Estimates only: a machine-learned model predicted what each named method would give, and no value below is a calculation or measurement. Some random noise has been added.

Q: What is the surrogate HSE06 binding energy for the nearest-neighbour pair of an interstitial Al atom and an extra Sc atom between lattice sites in bulk 2H-MoS2 (remark: all defects neutral)? A: 0.5 eV.
This section concerns CuAu(101) deposited over Cl at 0.64 monolayer coverage on HfO2(101) (tetragonal zirconia structure) (remark: this method failed a lab check: a work of adhesion's change between two substrates), whose work of adhesion (energy per area to part the interface into relaxed surfaces, leaving the impurity where the energy is lower) in surrogate r2SCAN+rVV10 is 0.8 J/m2.
Q: What is the surrogate r2SCAN separation energy per unit area (after relaxation, impurity kept on the side that minimizes the energy) for Mg(0001) in contact with Sc2O3(110) (bixbyite structure) across an interface containing 11.7 atoms/nm² of F (remark: not checked against measurements)? A: 1.0 J/m2.
The surrogate HSE06 result for the neutral complex binding energy of one Bi atom in place of a host Mo atom directly beside Bi occupying one Mo site in monolayer MoTe2 is 1.0 eV.
With the surrogate r2SCAN functional, the work of separation after relaxation for Mo(110) on PtSi(111) (MnP structure) with an amount of C equivalent to 0.83 ML between them (remark: not checked against measurements) works out to 0.8 J/m2.
Estimated relaxed work of separation (cost per unit area of detaching the film, with the impurity on the more favourable face) for TiN(001) on La-ended X1 oxyorthosilicate-type La2SiO5(010) with F impurities at 1.3e15 cm⁻² between them (remark: this method failed a lab check: a work of adhesion's change between two substrates) (surrogate r2SCAN+rVV10): about 1.8 J/m2.
Result for interstitial B sitting between the Zr2Si (relaxed from COD 2310931) film and the Si(111) surface (remark: an idealized interface), surrogate r2SCAN level, bulk-to-interface transfer energy (dopant energy at the best interface site minus that in the semiconductor): about -3.9 eV.
The work of separation that surrogate r2SCAN+rVV10 assigns to Rh(111) bonded to In2O3(0001) (corundum structure) with 7.6 atoms of Cr per square nanometre in between (remark: this method failed a lab check: a work of adhesion's change between two substrates) is about 3.7 J/m2.
Surrogate HSE06 neutral-pair binding energy (positive when the pair is more stable than its separate neutral parts) for the Li-on-Te substitution and an adsorbed C atom side by side in monolayer MoTe2: 2.68 eV.
Density functional theory with surrogate HSE06 puts the binding energy of the added interstitial for one C atom in an interstitial position held at a vacancy decorated with three Ga on adjacent substitutional sites in germanium (remark: all defects neutral) at 5.39 eV.
Q: What is the surrogate r2SCAN minimum segregation energy (interface minus semiconductor interior, at the most favourable site) for Ag at an interstitial site at the plane of contact between Ni3Si (Cu3Au type) and SiGe(001) (remark: an idealized interface)? A: -2.5 eV.
[surrogate HSE06] The complex binding energy (sum of the two neutral formation energies minus that of the neutral pair) for an interstitial vanadium atom paired with Ba at a site normally held by Ge at nearest-neighbour distance in germanium is 2.36 eV.
In surrogate r2SCAN, the interfacial segregation energy associated with TiNi3 on Si(111) with an interstitial Zr atom at the interface (remark: an idealized interface) is -3.35 eV.
In this work, the cumulative binding energy for a dopant-vacancy complex of composition Sn2As2V in Ge (Fd-3m) (remark: all defects neutral) at the surrogate HSE06 level is 4.18 eV.
